Surrogate-model predictions

ML-predicted HSE06 run on zinc-blende ZnSe, Sc-on-Zn substitution neighboring a Si-on-Zn substitution finished: E_b for E_F at the VBM (positive if bound) = -0.6 eV
ML-HSE06 run on 4H-silicon carbide, Re-on-Si substitution neighboring the C self-interstitial finished: E_b for E_F at midgap (positive if bound) = 2.23 eV